Provenance: each value below was estimated by a machine-learned model emulating the named method, and none was calculated or measured. Some random noise has been added.

At the ML-estimated HSE06 level, the defect-pair binding energy for Ag on the Ge sublattice directly beside a single W interstitial in GeO2 (P3121) (remark: all defects neutral) is 7.6 eV.
Our ML-estimated HSE06 estimate of the defect binding energy (pair and separate parts all uncharged, positive means bound) for Sn at a site normally held by Ga with Se substituting for Sb as its nearest neighbour in GaSb (F-43m) is -0.1 eV.
According to ML-estimated HSE06, the binding energy (neutral pair relative to its separate neutral parts, positive if bound) for the C_O substitutional defect paired with Se substituting for O at nearest-neighbour distance in GeO2 (P3121) equals 1.3 eV.
The ML-estimated HSE06 data give the pair dissociation energy (energy needed to split the neutral pair into isolated neutral defects) for a pair of adjacent defects in SnO comprising interstitial Sc and interstitial F as about 1.3 eV.
The ML-estimated HSE06 number for the pairing energy (isolated neutral defects minus neutral pair, positive if bound) of bulk hexagonal BN containing a vacancy left by a missing B atom and W on the B sublattice as nearest neighbours is 4.89 eV.
In the ML-estimated HSE06 description of the first-neighbour pair formed by the Te-on-Sb substitution and interstitial Ni in GaSb, the pair binding energy (energy of the isolated neutral defects minus that of the neutral pair) is 0.56 eV.
With the ML-estimated HSE06 functional, the pair stabilization energy (energy saved by combining two neutral defects into a neutral complex) for a single Nb interstitial and the N_i defect on neighbouring sites in diamond works out to about 6.56 eV.
In the case of anatase TiO2 with the S_i defect sitting right next to Cu substituting for Ti, the defect-pair binding energy (all species neutral, positive for attraction) from ML-estimated HSE06 is 2.05 eV.
Note on a defect pair in MgO with the Zr interstitial next to a vacant O site (remark: all defects neutral): defect-defect binding energy with ML-estimated HSE06 is 3.4 eV.
According to ML-estimated HSE06, the pair binding energy (energy of the isolated neutral defects minus that of the neutral pair) for an interstitial O atom and Cl substituting for N side by side in AlN (P63mc) equals about 3.5 eV.
Result for substitutional Si on the Te site adjacent to a vacancy on the Te sublattice in zinc-blende ZnTe, ML-estimated HSE06 level, binding energy (cost of moving the two defects far apart, all species neutral): 2.4 eV.
If ML-estimated HSE06 is used for Sb on the O sublattice and a vacancy on the La sublattice on neighbouring sites in rhombohedral LaAlO3, the resulting pair dissociation energy (energy needed to split the neutral pair into isolated neutral defects) is 7.04 eV.
If you need the neutral binding energy (referenced to the two isolated neutral defects, positive if pairing is favoured) for a defect pair in polar orthorhombic HfO2 with substitutional Mo on the Hf site next to a single Mn interstitial, ML-estimated HSE06 gives 5.3 eV.
